chalcopyrite zinc silicon nitride, Si_Zn defect
functional: ML-DD-RSH-CAM
remark: further charges may be stable
(+1/0) thermodynamic transition level above the valence band edge: 4.64 eV

GaCdON (Pca21, no. 29), W_Ga defect
functional: ML-HSE06 hybrid DFT
remark: further charges may be stable
(+1/0) thermodynamic transition level above the valence band edge: 1.75 eV

polonium(IV) oxide (Fm-3m, no. 225), Cr_Po defect
functional: ML-r2SCAN with HSE06 band edges
remark: further charges may be stable
(+1/0) thermodynamic transition level above the valence band edge: 1.18 eV

calcium monosulfide (Fm-3m, no. 225), V_S defect
functional: ML-DD-RSH-CAM
remark: further charges may be stable
(+1/0) thermodynamic transition level above the valence band edge: 3.23 eV